Neural-network predictions for materials that may not exist:

Ca2GeS3(11-2) surface (No. 9), from the bulk band edges
functional: ML-r2SCAN
ionization potential (IP): 4.61 eV

amorphous C35Ge59N6 at 2.802 g/cm³
functional: ML-r²SCAN+rVV10
remark: a learned potential made the glass
formation energy: 0.34 eV atom⁻¹

WMo2Se6 (P-6m2)
functional: ML-r²SCAN and r²SCAN+rVV10
static relative permittivity: 12.1

amorphous SiO2/HfO2 with a mixed-oxide dipole layer (50% C, 50% Gd)
functional: ML-r2SCAN
remark: a learned potential made the glass; this method failed a lab check; the HfO2 is largely crystalline
change in threshold voltage: -0.480 V